Tl$_2$ZrS$_3$ in P$\bar{3}$ was studied in ML-r2SCAN, where its static k value equals 31.9.